amorphous Ni-W-Co (27 at.% W and 13 at.% Co, balance Ni) by ML-r²SCAN (remark: a learned potential made the glass) → energy of formation ΔEf 0.2 eV/atom